Machine-learning estimates.

crystal	space group	theory	static relative permittivity
NaMgAsS2O2	R-3m, rhombohedral	ML-r2SCANh	7.0
Al5Ga3Sb4Se7	P-1, triclinic	ML-r2SCAN and r2SCAN+rVV10	9.9
Gd4Mo4HfO20	I4_1/a, tetragonal	ML-r2SCAN, with HSE06's ε∞	16.0
Mo3Se4S2	P3m1, trigonal	ML-r2SCAN and r2SCAN+rVV10	12.3
Ca3Si4P6	P2_1/m, monoclinic	ML-DFT (r2SCAN)	15.1
Rb4Ca3Br10	I4/mmm	ML-r2SCAN and r2SCAN+rVV10	8.3
Sr12Zr2CuAgSe17	P-1, triclinic	ML-r2SCAN+rVV10	18.1
Zn2Be11S12	C2, monoclinic	ML-DFT (r2SCAN)	8.2
NaBaV3O9	Ama2, orthorhombic	ML-DFT (r2SCAN)	9.0
ErB3O6	C2/c, monoclinic	ML-r2SCAN, with HSE06's ε∞	8.3
ZnSiAs2	Pna2_1, orthorhombic	ML-r2SCANh	11.5
CrB2O6	Ibam, orthorhombic	ML-HSE06+D3	6.36